Calculated results with some random noise added

| Crystal | Space group | Case | Functional | Remark | Result |
|---|---|---|---|---|---|
| 3C-SiC | - | interstitially diffusing Ta in the +4 charge state, unpaired electrons: 1 | approximate r2SCAN | - | energy barrier for diffusion (excluding formation) (in all three dimensions) 1.96 eV |
| bixbyite In2O3 | Ia-3 | F_O-Mo_In pair | approximate HSE06 | - | ε(+4/+3) above the valence band maximum 1.2 eV |
| m-ZrO2 | - | C on O's site next to N on O's site | approximate HSE06 | a level of C_O–N_O may be missing | association energy for C_O(+3) + N_O(-1) → C_O–N_O(+2) 2.59 eV |
| cubic Y2O3 | Ia-3 | complex of F substituting for O and a missing O atom | approximate HSE06 | F_O–v_O(-1) has rearranged away from the named sites | energy released by the reaction F_O(-1) + v_O(0) → F_O–v_O(-1) -0.21 eV |
| Si2N2O | Cmc21 | Ga migration by the interstitial mechanism, orthorhombic, charge +1 | approximate HSE06 | - | diffusion barrier (along [0 0 1]) 0.37 eV |
| A-La2O3 | - | Hf occupying one La site next to the La monovacancy | approximate HSE06 | a level of Hf_La(0) may be missing | defect-pair binding energy for Hf_La(0) + v_La(-3) → Hf_La–v_La(-3) 1.03 eV |
| bulk hexagonal BN | - | substitutional C on the N sublattice beside substitutional B on the N sublattice | approximate HSE06 | B_N–C_N(-3) may not be converged | ε(-2/-3) referenced to the valence band edge 5.47 eV |
| wurtzite GaN | P63mc | single Be interstitial next to Mn on the Ga sublattice | approximate HSE06 | - | binding energy (positive if they attract) (Mn_Ga(+1) + Be_i(+2) → Mn_Ga–Be_i(+3)) -0.28 eV |
| diamond | - | one S atom in place of a host C atom paired with S at a site normally held by C at nearest-neighbour distance | approximate HSE06 | - | transition level for 0/-1 relative to the VBM 4.05 eV |
| zinc-blende InP | - | O on P's site next to Si on In's site | approximate HSE06 | - | binding energy for E_F pinned at the valence band's top 0.48 eV |
| cuprite Cu2O | - | Na on Cu's site next to interstitial H | approximate HSE06 | - | transition level above valence band (+1/0) 1.27 eV |
| hafnon, HfSiO4 | - | Si occupying one Hf site and one N atom in place of a host O atom side by side | approximate HSE06 | - | thermodynamic charge transition level (-2/-3) from the valence band 6.25 eV |
| diamond cubic Si | - | As on Si's site next to Pt on Si's site | approximate HSE06 | - | charge-conserving binding energy for As_Si(+1) + Pt_Si(0) → As_Si–Pt_Si(+1) 0.43 eV |
| theta-Al2O3 | C2/m | Mg atom occupying an Al site next to interstitial H | approximate HSE06 | - | (+1/0) level measured from the valence band maximum 0.91 eV |
| rutile SnO2 | - | Al_Sn-V_O pair | approximate HSE06 | - | thermodynamic charge transition level (+2/+1) from the valence band 0.11 eV |
| monoclinic HfO2 | P21/c | Ca on Hf's site next to Ta on Hf's site | approximate HSE06 | - | binding energy (positive if they attract) (Ca_Hf(-2) + Ta_Hf(+1) → Ca_Hf–Ta_Hf(-1)) 0.52 eV |
| wurtzite ZnO | P63mc | F on O's site next to a vacancy of Zn | approximate HSE06 | - | transition level above valence band (0/-1) 0.83 eV |
| HfZrO4 | Pc | Ga_Hf-V_O pair, an ordered alloy | approximate HSE06 | the host may rearrange around Ga_Hf(+1) | Fermi-level-dependent binding energy at the host's own trapped hole's level 0.47 eV |
| α-quartz SiO2 | - | complex of a N_O substitution and substitutional zirconium on the silicon sublattice | approximate HSE06 | - | +2/+1 charge-state transition energy above the VBM 1.76 eV |
| zinc-blende GaSb | F-43m | complex of tellurium replacing an antimony atom and a vacant gallium site | approximate HSE06 | - | E_C − ε(-1/-2) 0.85 eV |
| WSe2 | - | +2 state of interstitial Si, bulk 2H | approximate r2SCAN | - | migration barrier (within the (0 0 1) plane) 0.93 eV |
| BeO | P63mc | In migration by the interstitial mechanism, wurtzite, charge +1 | approximate HSE06 | - | kinetic barrier to long-range diffusion (in all three dimensions) 2.5 eV |
| beta-Ga2O3 | C2/m | one N atom in place of a host O atom and Be occupying one Ga site on neighbouring sites | approximate HSE06 | Be_Ga–N_O(+6) has rearranged away from the named sites; the host may rearrange around Be_Ga–N_O(+6); Be_Ga–N_O(+6) may not be converged | binding energy of the pair in charge state +6 2.59 eV |
| Cu | - | interstitial F atoms, fcc | approximate r2SCAN | - | diffusion barrier (in all three dimensions) 0.17 eV |